Estimates from a network trained on simulations for possibly hypothetical materials (not first-principles results):

crystal & space group & functional & total (electronic + ionic) dielectric constant \\
\hline
SmPtGeBr7 & Cm & ML-r2SCAN and r2SCAN+rVV10 & 9 \\
SnGeSe2 & Pmc21 & ML-DFT-r2SCAN & 28 \\
Sr2FeH2Se4O12 & P-1 & ML-r2SCAN and HSE06 & 8 \\
Ag3SmSe3 & R-3 & ML-DFT-r2SCAN & 17 \\
Ca2LaGa3ThSi2O14 & C2 & ML-DFT-HSE06 & 21 \\
Ca7Mn4O15 & P21/c & ML-r2SCAN+U and HSE06 & 21 \\
TiH6SeOF6 & C2 & ML-DFT-r2SCAN & 7 \\
TcO2 & C2/m & ML-r2SCAN+U and HSE06 & 16 \\
InLa3Se6 & Cmc21 & ML-DFT-r2SCAN & 14 \\
TiCr3Cu4Se8 & P-1 & ML-r2SCAN and PBEsol+U & 23 \\
Sc3MgNa3O8 & Pnma & ML-DFT-r2SCAN & 15 \\
Li2Ti12S25 & P1 & ML-DFT-HSE06 & 46 \\
MoGa2N4 & R-3 & ML-DFT-r2SCAN & 12 \\
beta-Zr2O9P2 & - & ML-DFT-r2SCAN & 11 \\
HfIn2O5 & Cmcm & ML-r2SCANh & 12 \\
MgSc2S4 & Cmc21 & ML-r2SCAN and r2SCAN+rVV10 & 18 \\
β-NaTiO5P & - & ML-DFT-r2SCAN & 16 \\
Au3PS4 & I-42m & ML-DFT-r2SCAN & 15 \\
SnCaSr & Pnma & ML-DFT-r2SCAN & 23 \\
GaTlSr2O5 & Cm & ML-r2SCANh & 15 \\
MgMnMoP3O12 & Cc & ML-r2SCAN+U and HSE06 & 10 \\
ScAgSi2O6 & C2/c & ML-r2SCAN0 & 9 \\
GaSi2AgAsP3 & Cmcm & ML-r2SCANh & 12 \\
WK2Cl4F2 & C2/m & ML-r2SCAN+U and HSE06 & 5.8 \\